* Sn5Sm2Zr in C2/m, (201) surface: ML-DFT (r2SCAN) γ_surf 0.8 J m⁻²
* Ac(OH)3 in P63/m, (21-31) surface: ML-r²SCAN+rVV10 γ_surf 0.6 J m⁻²
* Ca1 Cu3 Ga6 N17 Si7 in P1, (11-2)-oriented surface: ML-DFT (r2SCAN) γ_surf 1.8 J m⁻²
* Ca3 Ge2 Li4 N6 in C2/m, (201)-oriented surface: ML-DFT (r2SCAN) γ_surf 1.0 J m⁻²
* Be1 Hg3 Se4 in I-42m, (001)-oriented surface: ML-r²SCAN+rVV10 γ_surf 0.3 J m⁻²
* Br2 C1 Sc2 in R-3m, (10-14)-oriented surface: ML-r²SCAN+rVV10 γ_surf 0.5 J m⁻²
* Cs2NiH2Pt in Cmcm, (100) surface: ML-r²SCAN+rVV10 γ_surf 0.2 J m⁻²
* C14 ScRu2, (10-10)-oriented surface: ML-r²SCAN+rVV10 γ_surf 2.6 J m⁻²
* Hf16 Mg15 O48 Ru1 in P1, (100)-oriented surface: ML-DFT (r2SCAN) γ_surf 1.4 J m⁻²
* Cu9 Mn1 in P4/mmm, (101)-oriented surface: ML-DFT-LDA γ_surf 2.0 J m⁻²
* Mn5 Sn3 Zr2 in I4/mmm, (102)-oriented surface: ML-DFT (r2SCAN) γ_surf 1.3 J m⁻²
* La1 P1 Ru1 in P3, (12-31)-oriented surface: ML-DFT (r2SCAN) γ_surf 1.3 J m⁻²